Predictions of a model fitted to DFT for real and hypothetical materials (not calculations)

| Formula | Symmetry | Theory | Bulk modulus [GPa] |
|---|---|---|---|
| NiCo4Zr5 | P4/mmm | ML-r²SCAN | 137 |
| Ir2Y3Si4 | P4/nmm | ML-r²SCAN | 124 |